Calculated results with some random noise added

SiGe (F-43m), interstitial F diffusion, ordered zinc-blende, charge +1
functional: approximate HSE06
remark: At the lowest form or the saddle a carrier is only weakly bound, and spreads over much of the supercell
migration barrier (in all three dimensions): 1.1 eV

Ir, substitutional Zn on the Ir sublattice diffusing with a Ir vacancy, fcc
functional: approximate r2SCAN
kinetic barrier to long-range diffusion (in all three dimensions): 1.97 eV